Rough figures, taken from calculations and perturbed at random

α-Al2O3, N on O's site next to a vacancy of Al / approximate HSE06 (remark: N_O–v_Al can rearrange into a lower defect) / transition level above valence band (-1/-3) 2.59 eV
monoclinic HfO2 [P21/c], W occupying one Hf site with the Ba-on-Hf substitution as its nearest neighbour / approximate HSE06 / -1/-2 level, VBM-referenced 4.49 eV
α-quartz SiO2, Ga_Si-N_O complex / approximate HSE06 / +1/0 thermodynamic level (from VBM) 1.49 eV